| Formula | Symmetry | Method | Refractive index at 589 nm (across c) |
|---|---|---|---|
| SrLa4GaIO11 | P312 | ML-r2SCAN shifted to the HSE06 gap | 2.10 |